Formula, Theory, Remark, Result
Si0.05Sb0.1Se0.85 glass, ML-hybrid DFT (HSE06), a learned potential made the glass, estimated energy gap excluding band tails 1.93 eV
amorphous S38Sr32Al30 oxynitride with 20% N, ML-hybrid DFT (HSE06), a learned potential made the glass, estimated band gap (tail states included) 4.35 eV
silicon titanium oxide glass (Ti/(Si+Ti) = 0.37), ML-hybrid DFT (HSE06), a learned potential made the glass, estimated band gap (tail states included) 4.68 eV
amorphous Ga14As15Sb7Te55S9, ML-hybrid DFT (HSE06), a learned potential made the glass, estimated energy gap excluding band tails 1.40 eV
Si0.65Al0.17La0.1Mg0.08O1.785 glass, ML-hybrid DFT (HSE06), a learned potential made the glass, estimated band gap (tail states included) 5.68 eV
amorphous Pt68Sr32 oxynitride with 14% N, ML-hybrid DFT (HSE06), a learned potential made the glass, estimated band gap (tail states included) 3.23 eV
Si0.26Sb0.13Te0.61 glass, ML-r²SCAN+D3, a learned potential made the glass, estimated energy gap excluding band tails 1.31 eV
Si0.08As0.38Se0.45S0.09 glass, ML-hybrid DFT (HSE06), a learned potential made the glass, estimated energy gap excluding band tails 2.35 eV